Estimates for ideal, clean interfaces

- rhombohedral KSmS₂(0001)/tetragonal CuAlS₂(110): ML-r2SCAN+rVV10 separation work 0.26 J m⁻²
- cubic LaRu₂(100)/orthorhombic SrRuO₃(100): ML-r2SCAN+rVV10 separation work 3.16 J m⁻²
- hcp Lu(0001)/orthorhombic GaO₂H(100): ML-r2SCAN+rVV10 (remark: this method failed a lab check: work of separation) separation work 3.16 J m⁻²
- C2/m Ga4GeO8(001) on I4/mmm Ba2ZrO4(110): ML-r2SCAN+rVV10 separation work 1.43 J m⁻²
- cubic BaSnO₃(110)/cubic Xe(100): ML-r2SCAN+rVV10 separation work 0.17 J m⁻²
- Im-3m Mo(110) on I-42d AgAlTe2(110): ML-r2SCAN+rVV10 (remark: this method failed a lab check: work of separation) separation work 2.01 J m⁻²
- anti-ThCr2Si2-type Gd₂BiO₂(101)/NaTl-type LiGa(111): ML-r2SCAN+rVV10 separation work 1.14 J m⁻²
- trigonal Ti₃O(0001)/cubic TiRu(100): ML-r2SCAN+rVV10 separation work 5.57 J m⁻²
- hexagonal Nb₄AlC₃(0001)/rhombohedral MgPdF₆(112̄0): ML-r2SCAN+rVV10 (remark: this method failed a lab check: work of separation) separation work 5.22 J m⁻²
- orthorhombic Cu₃Sn(001)/orthorhombic Pd₇Se₄(110): ML-r2SCAN+rVV10 separation work 2.06 J m⁻²
- tetragonal Mo₂B(101)/hexagonal WC(112̄0): ML-r2SCAN+rVV10 separation work 5.09 J m⁻²
- tetragonal Hf₃Ge(100)/cubic LuS(100): ML-r2SCAN+rVV10 separation work 2.4 J m⁻²